Surrogate-model predictions

We ran surrogate HSE06 on the S_O-V_Si pair in hafnon, HfSiO4 and found that its complex binding energy, S_O(0) + v_Si(-2) → S_O–v_Si(-2) is 4.53 eV.

We ran ML-HSE06 on Te on O's site next to interstitial Be in α-quartz SiO2 and found that its neutral-state association energy is 0.98 eV.

We ran surrogate HSE06 on the N_O-Na_i complex in bixbyite In2O3 and found that its fixed-charge binding energy for N_O(0) + Na_i(+1) → N_O–Na_i(+1) is 0.01 eV.

We ran surrogate HSE06 on the nearest-neighbour configuration of O at an interstitial site and an extra Cu atom between lattice sites in α-Al2O3 (remark: shallow levels aren't counted) and found that its thermodynamic -1/-3 level above the valence band is 7.84 eV.

When the Ca-on-In substitution and the Li interstitial on neighbouring sites in InGaZnO4 in P2/m (an ordered alloy) is calculated with estimated HSE06, the binding energy (Fermi level at the valence band's top) is 0.05 eV.

When a rhenium atom occupying a zirconium site next to an oxygen vacancy in zircon, ZrSiO4 is calculated with surrogate HSE06 (remark: shallow levels aren't counted), the CBM-referenced depth of ε(0/-1) is 1.45 eV.

We ran ML-HSE06 on a vacancy of S next to interstitial Li in 2H-WS2 in P63/mmc (remark: shallow levels aren't counted) and found that its ε(+1/0) − E_V is 0.46 eV.

When K on the B site next to N in place of one B atom in h-BN in P63/mmc is calculated with estimated HSE06, the binding energy at E_F = the conduction band's bottom is 1.24 eV.

When a complex of a S_Si substitution and interstitial H in 4H-SiC is calculated with ML-estimated HSE06, the binding energy in the neutral charge state is 2.28 eV.

We ran surrogate HSE06 on a complex of P at a site normally held by As and Al on the In sublattice at nearest-neighbour separation in CuAu-I ordered InGaAs2 in P-4m2 (an ordered alloy) and found that its binding energy of the pair in charge state 0 is -0.05 eV.

We ran ML-estimated HSE06 on the P interstitial in the +1 charge state in zinc-blende ZnTe and found that its migration barrier is 0.6 eV.

When the C interstitial and Si at a site normally held by Sn side by side in rutile SnO2 in P42/mnm is calculated with ML-estimated HSE06, the complex binding energy, Si_Sn(0) + C_i(0) → Si_Sn–C_i(0) is 1.44 eV.